Calculated results with some random noise added

According to approximate HSE06, the nearest-neighbour pair of As occupying one N site and Ca on the Ga sublattice in wurtzite GaN in P63mc (remark: As_N–Ca_Ga can rearrange into a lower defect) has a transition level below conduction band (+3/+2) of 3.09 eV.

According to approximate HSE06, substitutional B on the Si sublattice next to Ge at a Si site in α-quartz SiO2 in P3221 (remark: the host may rearrange around B_Si–Ge_Si(-3); some electrons of B_Si–Ge_Si(-3) may be the host's own; B_Si–Ge_Si(-3) may not be converged) has a pair binding energy at total charge -3 of 0.73 eV.

At the approximate HSE06 level, the interstitial Si atom [0] in diamond (unpaired electrons: 2) (remark: If the spin changes on the way, to 0 unpaired electrons, the barrier in r2SCAN could be as low as 4.75 eV; If the spin changes on the way, to 0 unpaired electrons, the barrier in HSE06 could be as low as 4.83 eV, or lower if opposite spins part) shows an activation energy for migration (in all three dimensions) of 6.86 eV.

At the approximate HSE06 level, substitutional Sc on the Hf site next to Ta on the Hf sublattice in polar orthorhombic HfO2 in Pca21 shows a transition level for -1/-2 relative to the VBM of 5.43 eV.

At the approximate r2SCAN level, diffusing Sb interstitials carrying total charge +3 in hafnon, HfSiO4 shows a hopping barrier for long-range diffusion (along [0 0 1]) of 1.5 eV.

At the approximate HSE06 level, the nearest-neighbour pair of C on the Ge sublattice and C on the Ge sublattice in Ge-I shows a thermodynamic -1/-2 level above the valence band of 0.07 eV.

At the approximate HSE06 level, the P interstitial with charge +5 in Al2O3 in C2/m (θ-phase) (remark: r2SCAN's barrier changed by +0.41 eV from the smaller supercell to the larger, so it may not be converged in the cell's size; In r2SCAN a form with the displaced host atom further from the guest, or the host further rearranged, lies up to 0.6 eV below the lowest compact form) shows an activation energy for migration (along [0 1 0]) of 2.21 eV.

According to approximate HSE06, Cl on O's site next to a vacancy of O in monoclinic ZrO2 has a complex binding energy for total charge +2 of 0.46 eV.

According to approximate HSE06, a vacancy of In next to interstitial F in c-In2O3 (remark: v_In–F_i(0) can rearrange into a lower defect; the host may rearrange around v_In–F_i(0); v_In–F_i can rearrange into a lower defect; F_i can rearrange into a lower defect) has a binding energy, neutral complex from neutral partners of 1.2 eV.

According to approximate HSE06, the 1NN complex of a single Sn atom replacing Si with an interstitial O atom in silicon has a defect-pair binding energy for Sn_Si(0) + O_i(0) → Sn_Si–O_i(0) of 0.11 eV.

At the approximate r2SCAN level, In on interstitial sites [+3] in TiO2 (rutile) (remark: In r2SCAN a form with the displaced host atom further from the guest, or the host further rearranged, lies up to 0.5 eV below the lowest compact form) shows a kinetic barrier to long-range diffusion (in all three dimensions) of 0.88 eV.

According to approximate HSE06, the Ge_La-N_O complex in hexagonal La2O3 in P-3m1 (remark: Ge_La–N_O(+8) may not be converged; the host may rearrange around N_O(+7); N_O(+7) may not be converged) has a binding energy (positive if they attract) (Ge_La(+1) + N_O(+7) → Ge_La–N_O(+8)) of 0.35 eV.

According to approximate HSE06, Cl replacing a S atom in cubic ZnS (remark: the host may rearrange around Cl_S(-1); at or just beyond a band edge in HSE06) has a thermodynamic +1/-1 level above the valence band of 3.72 eV.

At the approximate HSE06 level, a vacancy left by a missing O atom adjacent to the La monovacancy in rhombohedral LaAlO3 shows a 0/-1 ionization level above the VBM of 0.19 eV.

According to approximate HSE06, F on S's site next to Re on Mo's site in molybdenite (MoS2) in P63/mmc has a (0/-1) level measured from the valence band maximum of 1.99 eV.

At the approximate r2SCAN level, interstitial Fe diffusion in SiC in F-43m (3C, charge +2) (remark: At the highest saddle the closed shell isn't the lowest electronic state; If the spin changes on the way, to 4 unpaired electrons, the barrier in r2SCAN could be as low as 2.76 eV; If the spin changes on the way, to 4 unpaired electrons, the barrier in HSE06 could be as low as 2.55 eV; If the spin changes on the way, to 2 unpaired electrons, the barrier in r2SCAN in the smaller cell could be as low as 2.86 eV) shows an activation energy for migration (in all three dimensions) of 3.34 eV.